Estimates, from a fitted model

# ML-estimated Debye θ [K]; ML-estimated total thermal conductivity [W/(cm K)]; ML-estimated formation energy [eV/atom]
TaTiAl15Mo4 = 514 0.056 -0.34
La3Mn = 152 0.040 -0.05
InRh2Sn = 282 0.33 -0.55
Y7Pd3B8 = 425 0.12 -0.68
Al2Sb = 263 0.48 -0.06
Lu2CoSi8 = 453 0.14 -0.44
Sr3ZnRuSe6 = 214 0.0076 -1.40
SrMn1.9Ni0.1 = 239 0.022 0.04
LaMg12Ni4 = 352 0.24 -0.15
YCo2Sn = 340 0.16 -0.45
CaNbP = 354 0.16 -0.97
ZnSnP = 280 0.15 -0.19
ZnBi2Pr = 166 0.13 -0.65
Ba0.9Ca0.1SrHfSnO6 = 482 0.031 -3.16
Ag0.9Ni0.1 = 236 1.8 0.05
CeHfNi (Im-3m, #229) = 179 0.025 -0.35
Rh0.9Ru0.1 = 462 0.9 0.00
Sr2CdFe2 = 197 0.042 0.04
MgGeP2 = 400 0.21 -0.41
NdLi0.4Te1.6S0.4 = 193 0.020 -1.61
Mo5NiBi2 = 261 0.077 0.09
Ho2Pt2Au = 211 0.19 -1.06
LaRhPb = 199 0.052 -0.75
Nb3Ni7 = 404 0.42 -0.28
Sr2SmRuO6 = 407 0.022 -2.71
Al0.72Ga0.28As = 371 0.18 -0.55
Sb2Pt3Sc = 208 0.10 -0.80
K7Sc5S6 = 285 0.036 -1.34
BYFe4 = 447 0.15 -0.22
RhAsP (P21/c, #14) = 489 0.19 -0.60
SrY2NiO5 = 420 0.028 -3.10
LiTb2MgP3 = 359 0.025 -1.30